{"formula": "monoclinic CaCd2Al2N4", "sg": "Cm", "xc": "ML-DFT-r2SCAN", "largest clamped film e31f [C/m²]": 1.36}
{"formula": "MgGeTe2", "sg": "P3m1", "case": "at 300 K", "xc": "ML-r2SCAN+rVV10", "median speed (heat carriers) [km/s]": 1.60}
{"formula": "triclinic SrGdAlAg2AuF11", "sg": "P-1", "case": "at a temperature of 300 K", "xc": "ML-DFT-r2SCAN", "heat capacity weighted anharmonic linewidth percent of frequency": 7.39}
{"formula": "orthorhombic RbFeI3", "sg": "Pnma", "xc": "ML-r2SCAN+rVV10 and r2SCAN", "hole Frohlich coupling": 4.5}
{"formula": "tetragonal Mg2IrAu", "sg": "I4/mmm", "xc": "ML-DFT-r2SCAN", "volume [Å³/atom]": 15.8}
{"formula": "orthorhombic Co2Ni3P3", "sg": "Pbam", "xc": "ML-DFT-r2SCAN", "elastic constant (C66) [GPa]": 83.0}
{"formula": "cubic La3Zn4Sn4", "sg": "I-43m", "xc": "ML-DFT-r2SCAN", "Young's modulus [GPa]": 92}
{"formula": "hexagonal Co2SiP", "sg": "P6_3/mmc", "xc": "ML-DFT-r2SCAN", "absorption of a small sphere in water (400 to 700 nm) [μm²/μm³]": 14.7}
{"formula": "orthorhombic Pd5Ni2Sb", "sg": "Pccn", "xc": "ML-DFT-r2SCAN", "interband ε2 (0.75 eV)": 70}
{"formula": "monoclinic Ba4TeSI2", "sg": "P2/m", "xc": "ML-r2SCAN+rVV10", "interband ε2 (3 eV)": 0.562}
{"formula": "monoclinic YSi2Ga4", "sg": "C2/m", "xc": "ML-DFT-r2SCAN", "highest plasma frequency [eV]": 5.91}
{"formula": "monoclinic Ti(NH2)2F2", "sg": "C2/m", "xc": "ML-r2SCAN+rVV10", "highest longitudinal phonon frequency at gamma [cm-1]": 3602}